an ML model of a dielectric-dependent hybrid + spin-orbit coupling gives the BiAlO$_{3}$/AgTa$_{0.25}$Nb$_{0.75}$O$_{3}$ interface (substrate: LSAT(001)) (remark: this method failed a lab check) a valence-band edge of BiAlO$_{3}$ above that of AgTa$_{0.25}$Nb$_{0.75}$O$_{3}$ of -0.32 eV. ML-r²SCAN predicts that a (041)-oriented thallium(III) sulfide surface (No. 36) has a surface energy of 0.18 J m⁻². ML-r2SCAN+rVV10 gives amorphous 69.9ZrO$_{2}$-16.3La$_{2}$O$_{3}$-9.6HfO$_{2}$-4.2Na$_{2}$O (mol%) (remark: a learned potential made the glass) a dens. of 5.90 g/cm³. ML-r²SCAN gives Sn$_{2}$AuCu$_{6}$ (No. 12) a heat of formation of 0.05 eV atom⁻¹. ML-r2SCAN+rVV10 predicts that Sn4TeSe2S (P2/m) has a shear elastic modulus of 31.2 GPa. ML-r²SCAN predicts that La$_{2}$S$_{2}$Se (No. 164) (remark: without LO-TO splitting) has a top zone-centre optical mode of 250 cm-1. ML-r²SCAN gives LaNiZn11 (C2/m) an estimated E$_{gap}$ of 0.00 eV. an ML model of the study of adsorption in HSE06 (starting from r2SCAN's structures) predicts that the (100) surface of BaLa2MgO5 (P21/c) has a fluorine adsorption energy calculated with the HSE06 hybrid functional of 0.05 eV. ML-r2SCAN+rVV10 with HSE06 band edges predicts that the TiSi$_{2}$(111) (Fddd)/cubic ZrO$_{2}$(111) interface (remark: this method failed a lab check) has an n-type Schottky barrier of 1.06 eV. ML-HSE06 predicts that NbHfNdO$_{6}$ (No. 4) has a low-frequency dielectric constant of 24.4. ML-r2SCAN+rVV10 with HSE06 band edges predicts that a RbErO$_{2}$(0001)/MoSe$_{2}$(0001) stack (remark: 4f levels left out) has a valence-band edge of RbErO$_{2}$ above that of MoSe$_{2}$ of 0.34 eV. ML-r2SCAN+rVV10 gives elpasolite cesium sodium gadolinium chloride an effective mass of holes of 2.63 m_e. ML-BEEF-vdW, on RPBE's structures gives a (10$\bar{1}$4)-oriented TaTiC$_{2}$ surface (No. 166) a BEEF-vdW adsorption energy of CO of -0.58 eV. ML-r2SCAN+rVV10 with HSE06 band edges predicts that 1L BiOBr/Ti$_{2}$CCl$_{2}$ (remark: this method failed a lab check) has an n-type Schottky barrier of -0.09 eV. ML-HSE06 predicts that Cs2Hg3Br8 (Cm) has an estimated E$_{gap}$ of 3.21 eV. ML-HSE06 gives tin on the tellurium site (Sn$_{\mathrm{Te}}$) in Zn$_{4}$Te$_{3}$Se (No. 215) (remark: further charges may be stable) a (0/−1) charge transition level above the VBM of 0.98 eV. ML-r²SCAN predicts that a (11$\bar{2}$0)-oriented NiTi$_{5}$Ta$_{3}$B$_{8}$ surface (No. 166) has a surface energy of 3.07 J m⁻². ML-r²SCAN predicts that SnInBa$_{2}$O$_{6}$ (No. 225) has an estimated E$_{gap}$ of 0.00 eV. ML-HSE06 gives a (0001)-oriented V$_{2}$TiCaO$_{8}$ surface (No. 164) (from the bulk band edges) an ionization energy of 7.16 eV. ML-HSE06 + spin-orbit coupling predicts that the InAs$_{0.4375}$P$_{0.5625}$/In$_{0.3125}$Ga$_{0.6875}$As interface (substrate: GaAs(110)) (remark: this method failed a lab check) has a valence-band edge of InAs$_{0.4375}$P$_{0.5625}$ above that of In$_{0.3125}$Ga$_{0.6875}$As of -0.07 eV. ML-r²SCAN predicts that a (01$\bar{1}$2)-oriented Ce$_{4}$Si$_{3}$S$_{12}$ surface (No. 161) has a surface energy of 0.49 J m⁻². ML-r2SCAN with HSE06 band edges gives a TaPt$_{3}$ contact to GaN(0001) (remark: this method failed a lab check) an n-type Schottky barrier of 0.86 eV. ML-r2SCAN+rVV10 gives amorphous Sb$_{11}$Te$_{66}$Se$_{23}$ (remark: a learned potential made the glass) a dens. of 5.57 g/cm³. ML-r²SCAN predicts that crystalline NbYN2 on amorphous ZrO2 (remark: a learned potential made the glass; this method failed a lab check) has an effective work function (EWF) of 3.48 eV. ML-r2SCAN+rVV10 with HSE06 band edges gives Fm-3m ScSb(100) on P41212 TeO2(101) (remark: this method failed a lab check) an n-type Schottky barrier of 1.03 eV. ML-r2SCAN+rVV10 predicts that the (01-15) surface of Y2Ca2Ge2Te (R-3m) has a surface energy of 0.83 J m⁻². ML-r2SCAN with hybrid band edges predicts that an amorphous Ta$_{0.8}$Sc$_{0.2}$O$_{2.3}$/4H-SiC gate stack (remark: a learned potential made the glass; this method failed a lab check) has a conduction-band edge of Ta$_{0.8}$Sc$_{0.2}$O$_{2.3}$ above that of 4H-SiC of 0.39 eV. ML-r²SCAN predicts that HgErRbTe$_{3}$ (No. 63) (remark: without LO-TO splitting) has a top zone-centre optical mode of 152 cm-1. ML-r²SCAN predicts that amorphous Ge$_{0.88}$Al$_{0.12}$O$_{1.181}$N$_{0.506}$ (remark: a learned potential made the glass) has an E$_{form}$ of -1.70 eV atom⁻¹. ML-r2SCAN+rVV10 with HSE06 band edges predicts that monolayer MoSSe (Se side down) on Pb(100) (remark: this method failed a lab check) has an n-type Schottky barrier of 0.64 eV. ML-r²SCAN gives Ti$_{3}$Sm$_{4}$O$_{12}$ (No. 14) a shear elastic modulus of 80 GPa. ML-HSE06 predicts that S$_{36}$H$_{16}$Hg$_{10}$O$_{2}$ (No. 2) has an estimated E$_{gap}$ of 3.01 eV.